Neural-network predictions for materials that may not exist (not calculations)

With ML-r²SCAN+rVV10 shifted to the HSE06 gap, we obtain for C10H10AgBrN4O4S [P21212, orthorhombic] a photovoltaic efficiency limit of a 0.5 μm film from direct optical transitions of 0.2 %.

Calculations on Ca2Al2Pb2O9 [Pbcn] with ML-r²SCAN shifted to the HSE06 gap yield a long-wavelength index of refraction of 1.96.